Machine-learning estimates, not calculations

formula & theory & remark & work of separation [J m-2] \\
\hline
Im-3m V(111) on I41/amd BaCu2O2(100) & estimated r2SCAN+rVV10 & this method failed a lab check: work of separation & 2.67 \\
trigonal Ta2C(0001)/tetragonal MnAl(001) junction & estimated r2SCAN+rVV10 & - & 4.66 \\
D03 Fe3Al(100)/rhombohedral RbHoS2(0001) junction & estimated r2SCAN+rVV10 & this method failed a lab check: work of separation & 0.29 \\
L12 VIr3(111)/cubic HfW2(111) junction & estimated r2SCAN+rVV10 & - & 5.97 \\